# Learned estimates of DFT results for real and hypothetical materials (not first-principles results)

Rb3Sb in P63/mmc by ML-r2SCAN+rVV10 (remark: without LO-TO splitting) => top optical phonon 108 cm-1
monoclinic Pb7S24Si8Sn in P21/c by ML-r2SCAN+rVV10 (remark: without LO-TO splitting) => top optical phonon 616 cm-1
orthorhombic CaO5Te2 in Pbcn by ML-r2SCAN (remark: without LO-TO splitting) => top optical phonon 823 cm-1
BaRu2N8 in C2/m by ML-r2SCAN (remark: without LO-TO splitting) => top optical phonon 1998 cm-1
triclinic CuGeMgO6V in P-1 by ML-r2SCAN+U (remark: without LO-TO splitting) => top optical phonon 847 cm-1
Cd(BF4)F in C2/c by ML-r2SCAN (remark: without LO-TO splitting) => top optical phonon 1111 cm-1
KMgAlZnS4 in P6322 by ML-r2SCAN (remark: without LO-TO splitting) => top optical phonon 479 cm-1
C20H11Br2NO2 in P-1 by ML-r2SCAN (remark: without LO-TO splitting) => top optical phonon 3088 cm-1
rhombohedral Bi4Se3 in R-3m by ML-r2SCAN+rVV10 (remark: without LO-TO splitting) => top optical phonon 166 cm-1
monoclinic LiO8W2Y in P2/c by ML-HSE06 (remark: without LO-TO splitting) => top optical phonon 947 cm-1
LuAgSeS in Cmm2 by ML-r2SCAN (remark: without LO-TO splitting) => top optical phonon 283 cm-1
monoclinic CrCuO4 in P21/m by ML-r2SCAN+U (remark: without LO-TO splitting) => top optical phonon 977 cm-1
Cd2ZnSe2S in Imm2 by ML-r2SCAN (remark: without LO-TO splitting) => top optical phonon 290 cm-1
tetragonal As4CdCuSi2 in I-4 by ML-r2SCAN (remark: without LO-TO splitting) => top optical phonon 387 cm-1
monoclinic O8V3Zn in C2/m by ML-PBEsol+U (remark: without LO-TO splitting) => top optical phonon 988 cm-1
monoclinic Ag2HgS2SiTe2 in C2 by ML-r2SCAN (remark: without LO-TO splitting) => top optical phonon 483 cm-1
GdLaGaScS6 in P-1 by ML-HSE06 (remark: without LO-TO splitting) => top optical phonon 385 cm-1
tetragonal F15FePt3Sc2 in I41/amd by ML-r2SCAN (remark: without LO-TO splitting) => top optical phonon 631 cm-1
Ni6O11 in P1 by ML-r2SCAN+U (remark: without LO-TO splitting) => top optical phonon 748 cm-1
cubic HoNiSb in F-43m by ML-r2SCAN (remark: without LO-TO splitting) => top optical phonon 176 cm-1
orthorhombic NbO4Sc in Pnc2 by ML-PBEsol (remark: without LO-TO splitting) => top optical phonon 809 cm-1
orthorhombic Ba2Fe2O5 in Ima2 by ML-r2SCAN (remark: without LO-TO splitting) => top optical phonon 680 cm-1
FeZrF7 in C2/m by ML-r2SCAN+U (remark: without LO-TO splitting) => top optical phonon 671 cm-1
trigonal BF7K3Na in P3m1 by ML-r2SCAN (remark: without LO-TO splitting) => top optical phonon 1007 cm-1
cubic Ca2O6WZn in Fm-3m by ML-r2SCAN (remark: without LO-TO splitting) => top optical phonon 865 cm-1
orthorhombic O5Si2Zn in Cmcm by ML-r2SCAN (remark: without LO-TO splitting) => top optical phonon 1105 cm-1
tetragonal Cl5Sn2Tl in I4/mcm by ML-r2SCAN+rVV10 (remark: without LO-TO splitting) => top optical phonon 245 cm-1
monoclinic As2BaO8Ti in C2/m by ML-r2SCAN+U (remark: without LO-TO splitting) => top optical phonon 961 cm-1
orthorhombic AlHgPSe in Pca21 by ML-r2SCAN+rVV10 (remark: without LO-TO splitting) => top optical phonon 430 cm-1
monoclinic Ca2IrO6Sc in P21/c by ML-r2SCAN (remark: without LO-TO splitting) => top optical phonon 756 cm-1
Mg2CdCrN4 in Cm by ML-r2SCAN (remark: without LO-TO splitting) => top optical phonon 863 cm-1
GeI2 in P42/nmc by ML-r2SCAN+rVV10 (remark: without LO-TO splitting) => top optical phonon 171 cm-1